Ga5C3N in P63mc, Ga migration by the vacancy mechanism, charge: 3, path: the easiest | ML-r2SCAN on a learned potential's paths | migration barrier: 1.40 eV
UCo2Ge2 in I4/mmm, tetragonal, Ge vacancy (V_{Ge}) diffusion, path: the easiest | ML-r2SCAN on a learned potential's paths | migration barrier: 1.27 eV
Ba2Th in R-3m, rhombohedral, Ba vacancy (V_{Ba}) diffusion, path: the easiest | ML-r2SCAN+rVV10 on a learned potential's paths | migration barrier: 0.39 eV
Ba3SrO3 in Pm-3m, cubic, O vacancy (V_{O}) diffusion, path: the easiest | ML-r2SCAN on a learned potential's paths | migration barrier: 1.83 eV
AgInSe2 in I-42d, tetragonal, Ag vacancy (V_{Ag}) diffusion, ion charge: 1, path: the easiest | ML-HSE06 on a learned potential's paths | migration barrier: 0.58 eV
K3LiSiO4 in P21/c, monoclinic, K vacancy (V_{K}) diffusion, ion charge: 1, path: the easiest | ML-r2SCAN on a learned potential's paths | migration barrier: 0.43 eV
Zr2Pt3Zn in P4mm, Zn migration by the vacancy mechanism, path: the easiest | ML-r2SCAN on a learned potential's paths | migration barrier: 1.21 eV
BaAs2O6 in P-31m, trigonal, Ba vacancy (V_{Ba}) diffusion, ion charge: 2, path: the easiest | ML-r2SCAN on a learned potential's paths | migration barrier: 1.78 eV